# Learned estimates of DFT results for known or invented materials

At the ML-r²SCAN+rVV10 level, monoclinic NaGaBr4 (P2_1/c) (remark: without LO-TO splitting) shows a maximum zone-center phonon frequency (no LO-TO splitting) of 283 cm-1.

At the ML-r2SCAN level, the (021) surface of LaYAg3 (Cmcm) shows an E_surf of 0.97 J/m².

According to ML-r²SCAN+rVV10, the GaAs(110)/ZnAs(010) interface (remark: this method failed a lab check) has a work of separation of 1.03 J/m².

At the ML-r2SCAN level, orthorhombic La5ThMg5Al2 (Pmma) shows an E_form of -0.18 eV per atom.

At the ML-r²SCAN+rVV10 with HSE06 band edges level, the TiN(001)/BN(0001) (layered boron nitride type) interface shows a Schottky barrier Φn of 1.50 eV.

At the ML-r2SCAN level, orthorhombic Pr2PdTiO7 (Imma) shows a mh* of 1.63 m_0.

At the ML-HSE06 level, Mg4Mn3O8Cl2 (P3) shows a predicted band gap of 2.33 eV.

At the ML-r²SCAN and r²SCAN+rVV10 level, Na6Hf3Mg3Se4O8 (Cc) shows a static dielectric constant ε0 of 15.1.

At the ML-r2SCAN level, triclinic Ca6Mg9Sn5P10Se10 (P-1) shows an average lattice thermal conductivity κL at 300 K without isotope scattering (Boltzmann transport equation, r2SCAN) of 1.83 W m-1 K-1.

According to ML-r²SCAN+rVV10 with HSE06 band edges, O at the As position in monoclinic Ba3As14 (P2_1/c) (in the growth that favours it most) (remark: further charges may be stable) has an energy of defect formation with the Fermi level at the gap centre of 1.81 eV.

At the ML-r²SCAN+rVV10 level, amorphous GeO2-BaO-Bi2O3-TiO2 (14.7 mol% BaO, 9.4 mol% TiO2 and 4.7 mol% Bi2O3, balance GeO2) (remark: a learned potential made the glass) shows a mass density (ρ) of 4.68 g/cm³.

At the ML-r²SCAN with HSE06 band edges level, Mn at the Mg position in rhombohedral MgS (R3m) (remark: further charges may be stable) shows a (+/0) level relative to the valence band maximum of 0.77 eV.

According to ML-r²SCAN+U and HSE06, triclinic Ca14Fe8TeW7O45 (P-1) has a static dielectric constant ε0 of 29.6.

According to ML-r²SCAN+rVV10, rhombohedral Cu3SiSe3 (R-3) (at 300 K) has an isotope-pure lattice thermal conductivity (LTC) of 0.81 W m-1 K-1.

According to ML-HSE06, on the structure from r²SCAN+U, rhombohedral Mn2Fe3W(PO4)6 (R3) has an ion-clamped dielectric constant of 3.40.

At the ML-r2SCAN level, tetragonal Ag2AlBO4 (I-4) (at 300 K) shows an isotope-pure lattice thermal conductivity (LTC) of 2.48 W m-1 K-1.

According to ML-r²SCAN+rVV10, amorphous B2O3/Al2O3-doped TiO2 (14.2 mol% B2O3 and 4.1 mol% Al2O3) (remark: a learned potential made the glass) has a formation energy per atom (E_form) of -3.09 eV per atom.

According to ML-HSE06, amorphous Y52Ge38Ta10 oxynitride with 32% N (remark: a learned potential made the glass) has a predicted bandgap energy with band tails included of 3.83 eV.

At the ML-r²SCAN+rVV10 level, amorphous Nb2O5-Al2O3-Sc2O3 (33 mol% Al2O3 and 17 mol% Sc2O3, balance Nb2O5) (remark: a learned potential made the glass) shows a formation energy per atom (E_form) of -3.11 eV per atom.

At the ML-HSE06 + spin-orbit coupling level, GaSb/In0.3125Ga0.6875As0.1875Sb0.8125 on InP(001) (remark: this method failed a lab check) shows a valence band offset of GaSb with respect to In0.3125Ga0.6875As0.1875Sb0.8125 of 0.03 eV.

According to ML-r²SCAN+rVV10, orthorhombic AuGaSe2 (Ibam) has an elastic shear modulus of 15.7 GPa.

At the ML-r²SCAN+rVV10 with HSE06 band edges level, C2/m Ni3Sn4(001) on I4/mmm Dy2O2Te(103) (remark: this method failed a lab check; 4f levels left out) shows a Schottky barrier Φn of 0.66 eV.

According to an ML model of a dielectric-dependent hybrid + spin-orbit coupling, the Ba0.5Sr0.5Hf0.25Sn0.75O3/LaYO3 interface, coherently strained to (001)-oriented Ba0.5Pb0.5TiO3 (remark: this method failed a lab check) has a conduction band offset of LaYO3 with respect to Ba0.5Sr0.5Hf0.25Sn0.75O3 of 2.40 eV.

At the ML-r2SCAN level, BaSr2SnO5 (Immm) shows a CBM effective mass of 0.42 m_0.